Estimates from a network trained on simulations for real and hypothetical materials (not simulated directly)

GaMnIO<sub>6</sub> [No. 163] by ML-r2SCAN shifted to the HSE06 gap => direct optical absorption onset E<sub>onset</sub> at 1 μm⁻¹ 3.28 eV
Nb<sub>4</sub>AlS<sub>4</sub>Se<sub>4</sub> [No. 216] by ML-r2SCAN+rVV10 shifted to the HSE06 gap => direct optical absorption onset E<sub>onset</sub> at 1 μm⁻¹ 1.03 eV
RbInPo2 [I4/mcm] by ML-r2SCAN+rVV10 shifted to the HSE06 gap => direct optical absorption onset E<sub>onset</sub> at 1 μm⁻¹ 1.89 eV
BaB<sub>5</sub>O<sub>7</sub>F<sub>3</sub> [No. 36] by ML-r2SCAN shifted to the HSE06 gap => direct optical absorption onset E<sub>onset</sub> at 1 μm⁻¹ 9.07 eV
MnCOCl<sub>2</sub> [No. 84] by ML-r2SCAN+rVV10 shifted to the HSE06 gap => direct optical absorption onset E<sub>onset</sub> at 1 μm⁻¹ 5.06 eV
LiNbMoO6 [R3] by ML-r2SCAN shifted to the HSE06 gap => direct optical absorption onset E<sub>onset</sub> at 1 μm⁻¹ 4.41 eV
Sn2TaCs2TeO12 [P312, trigonal] by ML-r2SCAN shifted to the HSE06 gap => direct optical absorption onset E<sub>onset</sub> at 1 μm⁻¹ 2.84 eV
TiPaGdO<sub>6</sub> [No. 163] by ML-r2SCAN shifted to the HSE06 gap => direct optical absorption onset E<sub>onset</sub> at 1 μm⁻¹ 4.96 eV
Ca<sub>3</sub>Sb<sub>2</sub>O<sub>2</sub>S<sub>4</sub> [No. 166] by ML-r2SCAN+rVV10 shifted to the HSE06 gap => direct optical absorption onset E<sub>onset</sub> at 1 μm⁻¹ 1.99 eV
NiVO(AsO4) [C2/c] by ML-r2SCAN+U+rVV10 shifted to the HSE06 gap => direct optical absorption onset E<sub>onset</sub> at 1 μm⁻¹ 2.88 eV
NaTlW<sub>2</sub>O<sub>8</sub> [No. 12] by ML-r2SCAN+U shifted to the HSE06 gap => direct optical absorption onset E<sub>onset</sub> at 1 μm⁻¹ 4.36 eV
In<sub>3</sub>CsB<sub>3</sub>Se<sub>8</sub> [No. 19] by ML-r2SCAN+rVV10 shifted to the HSE06 gap => direct optical absorption onset E<sub>onset</sub> at 1 μm⁻¹ 2.20 eV
Lu2ZrO5 [P42/n] by ML-r2SCAN shifted to the HSE06 gap => direct optical absorption onset E<sub>onset</sub> at 1 μm⁻¹ 5.66 eV
AgCoAsO4 [I-4] by ML-r2SCAN+U shifted to the HSE06 gap => direct optical absorption onset E<sub>onset</sub> at 1 μm⁻¹ 3.47 eV
C<sub>13</sub>H<sub>8</sub>BrCuN<sub>5</sub>S [No. 11] by ML-r2SCAN+rVV10 shifted to the HSE06 gap => direct optical absorption onset E<sub>onset</sub> at 1 μm⁻¹ 2.37 eV
Nb4Ni5Bi5 [I-4] by ML-r2SCAN shifted to the HSE06 gap => direct optical absorption onset E<sub>onset</sub> at 1 μm⁻¹ 1.02 eV